- interface between CaPb$_3$ and CdSe(000$\bar{1}$): ML-r2SCAN with HSE06 band edges (remark: this method failed a lab check) E$_c$ − E$_F$ at the interface -0.32 eV
- interface between Zr$_3$In and GaAs(100): ML-r2SCAN with HSE06 band edges (remark: this method failed a lab check) E$_c$ − E$_F$ at the interface 0.42 eV
- GdB6 on GaAs(001): ML-r2SCAN with HSE06 band edges (remark: this method failed a lab check; 4f levels left out) E$_c$ − E$_F$ at the interface 0.37 eV
- YNi on Ga2AsP(110): ML-r2SCAN with HSE06 band edges (remark: this method failed a lab check) E$_c$ − E$_F$ at the interface 0.97 eV
- interface between Mg$_2$Er and 3C-SiC(100): ML-r2SCAN with HSE06 band edges (remark: this method failed a lab check; 4f levels left out) E$_c$ − E$_F$ at the interface 0.32 eV
- interface between VRh and F-terminated diamond(100): ML-r2SCAN with HSE06 band edges (remark: this method failed a lab check) E$_c$ − E$_F$ at the interface 0.88 eV
- interface between RhGa and CdZnTe$_2$(001): ML-r2SCAN with HSE06 band edges (remark: this method failed a lab check) E$_c$ − E$_F$ at the interface 0.72 eV
- Rh2Sn on 3C-SiC(001): ML-r2SCAN with HSE06 band edges (remark: this method failed a lab check) E$_c$ − E$_F$ at the interface 0.84 eV
- interface between V$_3$Sb and GaN(10$\bar{1}$0): ML-r2SCAN with HSE06 band edges (remark: this method failed a lab check) E$_c$ − E$_F$ at the interface 0.72 eV
- interface between ScCu and Ga$_2$AsSb(110): ML-r2SCAN with HSE06 band edges (remark: this method failed a lab check) E$_c$ − E$_F$ at the interface -0.05 eV
- interface between Cr$_3$Ga and InP(100): ML-r2SCAN with HSE06 band edges (remark: this method failed a lab check) E$_c$ − E$_F$ at the interface 0.36 eV
- interface between AuCu and Ge(110): ML-r2SCAN with HSE06 band edges (remark: this method failed a lab check) E$_c$ − E$_F$ at the interface 0.62 eV